Ba1 Si3 Y2 (Imm2)
functional: ML-r2SCAN
imaginary permittivity ε″ at 633 nm: 13.9

Pd1 Sn6 Tb2 (Cmmm)
functional: ML-r2SCAN
perceptual lightness L*: 81.5

At1 Br1 Cd1 (P3m1)
functional: ML-r2SCAN+rVV10
energy spacing of the two uppermost valence bands: 0.002 eV

Rh8 Sb2 Si1 (Immm)
functional: ML-r2SCAN
intensity reflection coefficient at 650 nm: 65.1 %

Y6Sn2AsS3 (C2/m)
functional: ML-r2SCAN
real permittivity ε′ at 633 nm: 4.1

Ca(111) on top of rock salt-structured VN(001)
functional: ML-r2SCAN+rVV10
remark: this method failed a lab check
wetting angle θ: 0 °

Cu1 Pt1 Zn2 (P-1)
functional: ML-r2SCAN
predicted band gap with SOC: 0.00 eV

K2TeI6 (Fm-3m)
functional: ML-r2SCAN and r2SCAN+rVV10
highest longitudinal-optic (LO) polar mode frequency: 178 cm-1

Ga1 Ge3 In1 S4 Se1 (Pbcn)
functional: ML-r2SCAN+SOC
spin-orbit-induced spin splitting in the conduction band: 0.0 meV

Al8 Ce1 Mg4 (I4/mmm)
functional: ML-r2SCAN
elastic anisotropy (universal index): 0.083

Fe2 Ni1 Pd2 (I4/mmm)
functional: ML-r2SCAN
max. atomic moment: 3.22 μB

S8 V1 W6 (R-3)
functional: ML-r2SCAN
intensity reflection coefficient at 450 nm: 41.7 %

P63/mmc MoSe2(0001) on I-42d CuInS2(110)
functional: ML-r2SCAN+rVV10
interface dipole (ID): -0.24 eV

Al2 Fe1 Te4 (I-4)
functional: ML-r2SCAN+rVV10
m_h* (ab plane): 4.0 m_e

C2 Cr1 Ta1 (Pbcm)
functional: ML-r2SCAN
interband ε_2 at 0.75 eV: 32.6

BaCuZnP2 (C2/m)
functional: ML-r2SCAN
interband ε_2 at 0.5 eV: 13.5